Rough figures, taken from calculations and perturbed at random.

The segregation energy E$_{seg}$ from the GaAs interior for O substituting for As at the Al$_{0.5}$Ga$_{0.5}$As/GaAs(001) heterointerface (1.56×10¹⁴ per cm²), according to approximate r²SCAN, is -1.11 eV.
Approximate r²SCAN | a substitutional Cd impurity (Ga or In site) at the In$_{0.5}$Ga$_{0.5}$P/GaAs(001) interface (0.78×10¹⁴ per cm²) | segregation energy E$_{seg}$ from the GaAs interior | -0.2 eV
Density functional theory with approximate r²SCAN puts the segregation energy relative to bulk germanium for Br_i at the Ge/Si(111) heterointerface (1.95×10¹⁴ per cm²) (remark: another sort of site lies lower) at about 0.0 eV.
What does approximate r²SCAN give for the segregation energy E$_{seg}$ from the In$_{0.5}$Ga$_{0.5}$As interior of Sb substituting for As at the In$_{0.5}$Al$_{0.5}$As/In$_{0.5}$Ga$_{0.5}$As(001) heterointerface (0.72×10¹⁴ per cm²)? about 0.04 eV.
The segregation energy E$_{seg}$ from the In$_{0.5}$Ga$_{0.5}$P interior obtained with approximate r²SCAN for Mn in place of Ga or In at the interface of In0.5Ga0.5P on GaAs(001) (1.56×10¹⁴ per cm²) is about 0.0 eV.
We report the approximate HSE segregation energy relative to bulk silicon for B incorporated on Ge or Si sites at the boundary between the Si$_{0.5}$Ge$_{0.5}$ layer and the underlying Si(001) (1.69×10¹⁴ per cm²) (remark: the alloy is an ordered stand-in) as -0.2 eV.
The short answer is that the approximate r²SCAN segregation energy relative to bulk silicon for Sn in place of Ge or Si at the interface of Si0.75Ge0.25 on Si(001) (0.42×10¹⁴ per cm²) (remark: the alloy is an ordered stand-in) is -0.1 eV.
Using approximate r²SCAN, we find that the segregation energy relative to bulk silicon for indium substituted for germanium or silicon at the interface of Ge grown on Si(111) (1.95×10¹⁴ per cm²) is about -0.4 eV.
In this work, the segregation energy relative to bulk germanium for Mg in place of Ge or Si at the interface of Ge on Si(110) (1.59×10¹⁴ per cm²) at the approximate r²SCAN level is 0.11 eV.
The approximate HSE functional places the segregation energy E$_{seg}$ from the Si$_{0.75}$Ge$_{0.25}$ interior for Pb incorporated on Ge or Si sites at the boundary between the Si$_{0.75}$Ge$_{0.25}$ layer and the underlying Si(110) (1.19×10¹⁴ per cm²) (remark: the alloy is an ordered stand-in) at about -0.02 eV.
The value we adopt for the approximate r²SCAN segregation energy relative to bulk silicon of sulfur substituted for germanium or silicon at the interface of Ge grown on Si(001) (1.69×10¹⁴ per cm²) is 0.06 eV.
With the approximate r²SCAN functional, the segregation energy E$_{seg}$ from the GaAs interior for S substituting for As at the In$_{0.25}$Ga$_{0.75}$As/GaAs(001) heterointerface (0.78×10¹⁴ per cm²) works out to about -0.16 eV.
Note on S in place of Ge or Si at the interface of Si0.75Ge0.25 on Si(110) (0.6×10¹⁴ per cm²) (remark: the alloy is an ordered stand-in): segregation energy E$_{seg}$ from the Si$_{0.75}$Ge$_{0.25}$ interior with approximate r²SCAN is about 0.08 eV.
Approximate r²SCAN segregation energy E$_{seg}$ from the Si$_{0.75}$Ge$_{0.25}$ interior for Sn incorporated on Ge or Si sites at the boundary between the Si$_{0.75}$Ge$_{0.25}$ layer and the underlying Si(110) (0.6×10¹⁴ per cm²) (remark: the alloy is an ordered stand-in): about 0.0 eV.
The segregation energy relative to bulk silicon for Bi in place of Ge or Si at the interface of Si0.5Ge0.5 on Si(110) (1.19×10¹⁴ per cm²) (remark: the alloy is an ordered stand-in), according to approximate HSE, is about 0.0 eV.
The approximate HSE prediction for the segregation energy E$_{seg}$ from the Si$_{0.5}$Ge$_{0.5}$ interior of the Si$_{0.5}$Ge$_{0.5}$/Ge(001) interface containing O interstitials (1.55×10¹⁴ per cm²) (remark: the alloy is an ordered stand-in) is about 0.01 eV.
